Estimates for ideal, clean interfaces

With estimated r2SCAN+rVV10, we obtain for the P63/mmc Co(10-10)/P21/c MoO2(010) interface a work of interfacial separation of 1.97 J/m^2.